These calculated values have been blurred a little, so none is exact

3C-GaP, first-neighbour pair formed by the H interstitial and the Si-on-Ga substitution by approximate HSE06 → reaction energy gain for Si_Ga(+1) + H_i(+1) → Si_Ga–H_i(+2) -0.16 eV
α-GaN, nearest-neighbor pair of an extra, interstitial Li atom and Ca substituting for Ga by approximate HSE06 → binding energy (positive if they attract) (Ca_Ga(0) + Li_i(+1) → Ca_Ga–Li_i(+1)) 0.27 eV
zinc-blende InP [F-43m], Be at an In site paired with a H_i interstitial by approximate HSE06 → binding energy of the neutral pair 1.86 eV
wurtzite ZnO, 1NN complex of the Li interstitial with N substituting for O by approximate HSE06 → equilibrium binding energy at the conduction band's bottom 0.63 eV
alpha-SnO [P4/nmm], Y on Sn's site next to a vacancy of O by approximate HSE06 (remark: Y_Sn–v_O(+3) has rearranged away from the named sites) → pair binding energy for a Fermi level at the valence band's top -0.47 eV
HfO2 [Pca21], F_O-Sr_Hf pair by approximate HSE06 (remark: the host may rearrange around F_O–Sr_Hf(+2); the host may rearrange around Sr_Hf(+2)) → pair binding energy for a Fermi level at the host's own trapped hole's level 0.42 eV
c-In2O3, vacancy left by a missing In atom and Ga on the In sublattice side by side by approximate HSE06 (remark: Ga_In–v_In(+2) can rearrange into a lower defect; the host may rearrange around Ga_In–v_In(+2); v_In(+2) can rearrange into a lower defect; the host may rearrange around v_In(+2)) → complex binding energy for total charge +2 0.47 eV
antiferrodistortive SrTiO3, La on Sr's site next to Nb on Ti's site by approximate HSE06 (remark: sensitive to the host's soft mode; the perfect host can distort, which the reference lacks) → charge-conserving binding energy for La_Sr(+1) + Nb_Ti(+1) → La_Sr–Nb_Ti(+2) 0.03 eV
zinc-blende GaAs [F-43m], Te_As substitutional defect directly beside As substituting for Ga by approximate HSE06 → binding energy with the Fermi level at the conduction band's bottom -0.03 eV
4H-SiC, substitutional P on the Si sublattice next to a Ti_Si substitution by approximate HSE06 → energy released by the reaction P_Si(+1) + Ti_Si(0) → P_Si–Ti_Si(+1) 0.13 eV
Si2N2O [Cmc21], vacancy of Si next to interstitial H by approximate HSE06 (remark: the host may rearrange around v_Si–H_i(-1); the host may rearrange around v_Si(-2); v_Si can rearrange into a lower defect) → complex binding energy, v_Si(-2) + H_i(+1) → v_Si–H_i(-1) 3.57 eV
hexagonal La2O3 [P-3m1], Si on La's site next to Y on La's site by approximate HSE06 (remark: Si_La–Y_La(-1) has rearranged away from the named sites; the host may rearrange around Si_La–Y_La(-1)) → binding energy (positive if they attract) (Si_La(-1) + Y_La(0) → Si_La–Y_La(-1)) -0.02 eV